Calculated results with some random noise added

formula & symmetry & case & method & remark & result \\
\hline
alpha-quartz GeO2 & - & Al on Ge's site next to Y on Ge's site & approximate HSE06 & Al_Ge–Y_Ge can rearrange into a lower defect; Y_Ge can rearrange into a lower defect & complex binding energy, Al_Ge(-1) + Y_Ge(0) → Al_Ge–Y_Ge(-1) 0.38 eV \\
α-Al2O3 & - & Fe at an Al site & approximate HSE06 & - & location of ε(-1/-2) above the valence band edge 7.39 eV \\
m-HfO2 & - & Ta_Hf-H_i complex & approximate HSE06 & - & binding energy at E_F = the conduction band's bottom -0.06 eV \\
wurtzite AlN & P63mc & nearest-neighbour configuration of the Ge-on-Al substitution and substitutional Si on the Al site & approximate HSE06 & - & equilibrium binding energy at mid-gap -0.6 eV \\
alpha-quartz SiO2 & - & gallium at a silicon site next to nitrogen on the oxygen site & approximate HSE06 & - & transition level for 0/-1 relative to the VBM 3.21 eV \\
wurtzite ZnO & - & single N atom replacing O immediately neighbouring the S_O substitutional defect & approximate HSE06 & N_O–S_O can rearrange into a lower defect & neutral-state association energy 0.15 eV \\
4H-silicon carbide & - & Be at the Si position adjacent to vanadium at the Si position & approximate HSE06 & - & binding energy E_b (Be_Si[−] + vanadium_Si[+] -> (Be_Si-vanadium_Si)[0], positive means attraction) 0.95 eV \\
zinc-blende InP & F-43m & nearest-neighbor pair of selenium replacing a phosphorus atom and beryllium at an indium site & approximate HSE06 & - & binding energy for E_F pinned at mid-gap 0.36 eV \\
silicon & - & first-neighbour pair formed by the C-on-Si substitution and Sb occupying one Si site & approximate HSE06 & - & energy released by the reaction C_Si(0) + Sb_Si(+1) → C_Si–Sb_Si(+1) -0.23 eV \\
β-Ga2O3 & C2/m & single Si atom replacing Ga as a nearest neighbour of Cl at a site normally held by O & approximate HSE06 & at or just beyond a band edge in HSE06 & CBM-referenced depth of ε(+2/0) -0.65 eV \\
2H-WSe2 & - & 1NN complex of N substituting for Se with an empty W lattice site & approximate HSE06 & - & binding energy associated with N_Se(-1) + v_W(0) → N_Se–v_W(-1) -0.32 eV \\
β-Si3N4 & P63/m & Ge on Si's site next to Ti on Si's site & approximate HSE06 & - & reaction energy gain for Ge_Si(0) + Ti_Si(0) → Ge_Si–Ti_Si(0) -0.63 eV \\